CuSbSe₃ (space group P2₁, no. 4) by ML-r²SCAN+rVV10 -> transverse sound speed 1.42 km/s
PbCu₆La₁₂ (space group Im-3, no. 204) by ML-DFT-r2SCAN -> magnon bandwidth 76 meV
Zn₂Ce₄Sr₃ (space group C2/m, no. 12) by ML-DFT-r2SCAN -> magnon bandwidth 182 meV
ZrPt₃ on a Ga₂AsP (001) substrate by ML-r²SCAN with HSE06 band edges (remark: this method failed a lab check) -> hole barrier 0.79 eV
Ge₃₅As₁₇Se₁₈S₃₀ glass (at.%) by ML-r²SCAN+rVV10 (remark: a learned potential made the glass) -> mean coordination 2.8
(ZrO₂)₀.₆₄₉(Al₂O₃)₀.₁₈₉(B₂O₃)₀.₁₆₂ glass by ML-r²SCAN+rVV10 (remark: a learned potential made the glass) -> mean bond length 1.948 Å
Zr5Cu16Zn3 (space group Pcca) by ML-DFT-r2SCAN -> spin polarisation at Fermi level 2 %
InN (indium nitride) (space group P6₃mc, no. 186), nitrogen-on-indium antisite, defect formation energy minimized over growth conditions by ML-r²SCAN with HSE06 band edges (remark: further charges may be stable) -> formation energy with Fermi level at valence band top (charge 0) 4.44 eV